Machine-learning estimates, not calculations

Sr(111) on ZrSi(210) (FeB structure) / ML-predicted r²SCAN+rVV10 (remark: this method has passed no lab check, and failed one on pairs that react) / ideal work of separation (W<sub>sep</sub>) 1.57 J/m2
rhombohedral Bi<sub>2</sub>Se<sub>3</sub>(0001)/low-pressure Mg<sub>3</sub>BN<sub>3</sub>(10-12) / ML-predicted r²SCAN+rVV10 / separation work 1.04 J/m2
monoclinic CuAl(001)/trigonal TiSe<sub>2</sub>(0001) / ML-predicted r²SCAN+rVV10 / separation work 1.06 J/m2
F-43m InSb(100) on F-43m GaP(110) / ML-predicted r²SCAN+rVV10 / separation work 0.7 J/m2
rhombohedral trifluoride-type AlF<sub>3</sub>(11−20) covered by La(001) / ML-predicted r²SCAN+rVV10 (remark: this method failed a lab check: a work of adhesion's change between two substrates) / ideal work of separation (W<sub>sep</sub>) 0.65 J/m2
tetragonal WB(001)/NaCl-type PaAs(100) / ML-predicted r²SCAN+rVV10 / separation work 2.56 J/m2
Pm-3m RuAl(110) on P63/mmc Sr(10-11) / ML-predicted r²SCAN+rVV10 / separation work 2.21 J/m2
monoclinic ZrTe<sub>3</sub>(001)/hexagonal BaAgP(10-10) / ML-predicted r²SCAN+rVV10 (remark: this method failed a lab check: work of separation) / separation work 0.58 J/m2